A fitted model's guesses (not calculations).

Compound & Symmetry & System & Theory & Result \\
\hline
Mn$_{2}$CuSn$_{2}$ (011) & Pmma & - & an ML model of the study of adsorption in HSE06 (starting from r2SCAN's structures) & energy of hydrogen adsorption with the Heyd–Scuseria–Ernzerhof (HSE06) functional -0.52 eV \\
La$_{2}$Co$_{2}$Te (001) & P-42c & - & ML-DFT-r2SCAN & r²SCAN adsorption energy of H$_{2}$O -0.77 eV \\
Ti$_{4}$Co$_{9}$Al$_{3}$ (110) & Pm-3m & - & ML-RPBE & E$_{ads}$ of OH (RPBE) -1.33 eV \\
GaSbS$_{3}$ (001) & P2$_{1}$/m & - & ML-RPBE & E$_{ads}$ of HCOO (RPBE) 0.51 eV \\
NaGa$_{3}$N$_{2}$Te$_{2}$ (001) & P-4m2 & - & ML-BEEF-vdW, on RPBE's structures & E$_{ads}$(O) from BEEF-vdW 1.30 eV \\
SrCu5 & P6/mmm & (10-11) surface & ML-DFT-r2SCAN & oxygen adsorption energy calculated with the r²SCAN functional -1.09 eV \\
LaAg$_{3}$ (001) & Pmmn & - & ML-RPBE & E$_{ads}$ of OH (RPBE) -1.37 eV \\
BaAg2SiTe3Se & Cm & (201) surface & ML-RPBE & RPBE adsorption energy of O 0.30 eV \\